Q: What does ML-r2SCAN give for Sb9AgAl2 in P-1?
A: The plasma frequency is 1.94 eV.